A fitted model's guesses for real and hypothetical materials (not calculations):

With ML-r2SCAN, we obtain for Ag1 In2 La1 Sn1 (I4mm, #107) a mean imaginary dielectric constant ε₂ due to interband transitions at wavelengths of 800 to 2500 nm of 43. Calculations on Mo1 S6 Ta2 (C2/m, #12) with ML-r²SCAN+rVV10 yield a mean imaginary dielectric constant ε₂ due to interband transitions at wavelengths of 800 to 2500 nm of 6. With ML-r2SCAN, we obtain for Cr9 Hf6 Nb2 Pt4 Ru5 (C2/m, #12) a mean imaginary dielectric constant ε₂ due to interband transitions at wavelengths of 800 to 2500 nm of 45. With ML-r2SCAN, we obtain for Ag1 Au2 Pd11 Pt1 Y3 (I4̄2d, #122) a mean imaginary dielectric constant ε₂ due to interband transitions at wavelengths of 800 to 2500 nm of 38. With ML-r2SCAN, we obtain for Ge4 Pt3 Sn1 Sr2 (P4̄m2, #115) a mean imaginary dielectric constant ε₂ due to interband transitions at wavelengths of 800 to 2500 nm of 32. With ML-r2SCAN, we obtain for Mg3 Ti1 Zr12 (P4/mmm, #123) a mean imaginary dielectric constant ε₂ due to interband transitions at wavelengths of 800 to 2500 nm of 54. Calculations on Rh2InAs (Pmmn) with ML-r2SCAN yield a mean imaginary dielectric constant ε₂ due to interband transitions at wavelengths of 800 to 2500 nm of 25. Calculations on La11 Rh4 Sc11 (I4̄, #82) with ML-r2SCAN yield a mean imaginary dielectric constant ε₂ due to interband transitions at wavelengths of 800 to 2500 nm of 49. Calculations on LaMgSi (Imma) with ML-r2SCAN yield a mean imaginary dielectric constant ε₂ due to interband transitions at wavelengths of 800 to 2500 nm of 26. With ML-r2SCAN, we obtain for LaOs2B2 (Fddd) a mean imaginary dielectric constant ε₂ due to interband transitions at wavelengths of 800 to 2500 nm of 21. Calculations on Ca5 Ir4 La10 Sc6 (R3̄m, #166) with ML-r2SCAN yield a mean imaginary dielectric constant ε₂ due to interband transitions at wavelengths of 800 to 2500 nm of 39. Calculations on Rh3Ag7Si4 (C2/m) with ML-r2SCAN yield a mean imaginary dielectric constant ε₂ due to interband transitions at wavelengths of 800 to 2500 nm of 35.